Y₆As₃PS₂ (space group C2/m) by ML-r2SCAN+rVV10 -> crystallographic density Dx 5.1 g/cm³
CaMn₃At₉ (space group C2/m) by ML-DFT-r2SCAN -> maximum atomic magnetic moment μ_max 4 μB